Estimates, from a fitted model

# ML-estimated energy gap [electron-volts]; ML-estimated volume per atom [Å³ per atom]; ML-estimated Debye temperature θ_D [K]; ML-estimated linear expansion coefficient [10⁻⁶ K⁻¹]; ML-estimated shear modulus [GPa]
Mn0.02CuFe0.98O2 1.3 11.4 424 7.0 46.6
Sc3GdS6 1.7 21 355 11.7 40.2
Rb2NaSbS4 2.8 30 175 30.4 7.3
Ca3AlP3 1.8 23 404 12.7 35.2
CsZn0.1W1.9O6 3.3 15.7 285 11.3 39.9
Zn0.75Mn0.25N 1.6 11.5 491 6.1 67
Cc La3AsSe5Br2 2.0 28 204 15.8 20.2
Tb0.95Nd0.05P3 0.8 19.8 349 9.8 43.9
Al0.78Sc0.22N 5.2 11.0 801 4.8 98
Na0.9Ag0.1I 4.6 35 155 42.3 7.8
Na3AlAs2 1.4 24 266 24.9 15.2
MnZrS3 1.6 20 299 11.9 30.8
Cu0.25Zn0.75Rh2O4 1.6 10.9 387 7.4 51
SiGa0.94Al0.06Te3 1.1 30 181 13.9 15.2
As3Fe3P5 0.25 14.7 548 8.5 116
Li2ZnSiSe4 3.1 22 261 11.7 17.7
Cs4GeSe4 2.5 39 122 29.2 6.6
Al0.1Ga0.9N 3.5 11.4 638 4.2 114
NaZnVS4 1.7 23 235 19.0 11.0
tin tetrachloride 4.6 32 135 28.6 4.60
K0.98Cu0.02LaSiSe4 2.8 29 187 19.0 13.0
K2CeP1.9As0.1O8 2.5 15.5 366 14.7 26.5
Co0.92Zn0.08F2 5.3 11.6 427 12.0 37.0
NdSc4Al3O12 6.0 10.6 686 8.1 104